## Ir3Si4(100) [Pnma] on top of In2O3(100) [Ia-3]
ML-r2SCAN+rVV10 results
remark: this method failed a lab check
work of separation: 2.92 J/m²

## film of Rh(111) on SnO2(100)
ML-r2SCAN+rVV10 results
remark: this method failed a lab check
work of separation: 1.75 J/m²

## Pt2TcRb3Br6F12 (C2/m)
ML-r²SCAN results
estimated band gap: 0.52 eV

## InAgBaF6 (P312)
ML-HSE06 results
estimated band gap: 4.46 eV

## Co2Mn2SbAs2 (Pmn21)
ML-HSE06 results
estimated band gap: 0.00 eV

## TiS2(0001) [P-3m1] on top of BaHCl(001) [P4/nmm]
ML-r2SCAN+rVV10 with HSE06 band edges results
valence offset (film less substrate): 0.47 eV

## non-crystalline Sr/Al-doped WO3 (10 cation % Sr and 9 cation % Al)
ML-r2SCAN with HSE06's shift results
remark: a learned potential made the glass; this method failed a lab check
estimated Tauc gap: 4.16 eV

## titanite-type AlCaSiO4F, Al vacancy defect (Vac_Al), at the allowed chemical potentials that minimize its formation energy
ML-r2SCAN with HSE06 band edges results
remark: further charges may be stable
formation energy with Fermi level in mid gap: 2.23 eV

## Zn5Pt4 (I4/mmm)
ML-r²SCAN results
formation energy: -0.52 eV/atom

## HfN contact to β-Ga2O3(100)
ML-r²SCAN results
interface energy: -1.95 J/m²

## film of RuAl(110) on PdSi(111)
ML-r2SCAN+rVV10 results
remark: this method failed a lab check
work of separation: 3.44 J/m²

## K0.5Na0.5NbO3/SrSn0.75Ti0.25O3 heterojunction, strained to PbZr0.5Hf0.5O3 (001)
an ML model of a dielectric-dependent hybrid with spin–orbit coupling results
remark: this method failed a lab check
electron barrier from the first layer into the second: 1.44 eV

## AlGaAs (Al fraction 0.625)/ZnSSe (Se fraction 0.9375) heterojunction, strained to Si0.59Ge0.41 (001)
ML-HSE06 with spin–orbit coupling results
remark: this method failed a lab check
electron barrier from the first layer into the second: -0.19 eV

## V4InB18RhC5 (P4/nmm)
ML-r²SCAN results
shear modulus: 182 GPa

## ZnBeSr (P-6m2), (11-22) slab
ML-r²SCAN results
surface energy: 0.68 J/m2

## Sn3AgRb10I18Br5 (I4/m)
ML-r2SCAN+rVV10 results
bulk modulus: 13.3 GPa